Values estimated by a neural network for materials that may not exist

ML-DFT (r2SCAN) run on CaScZn2Al2 [P-3m1] finished: atomic volume = 19.8 A^3/atom
ML-DFT (r2SCAN) run on Al3Rh2O5F5 [P-3, No. 147] finished: atomic volume = 10.4 A^3/atom
ML-r²SCAN+rVV10 run on Y8ZnTe3S3 [Cmmm, No. 65] finished: atomic volume = 25.7 A^3/atom
ML-DFT (r2SCAN) run on Cs7Ti16As4O34 [I-43m] finished: atomic volume = 17.7 A^3/atom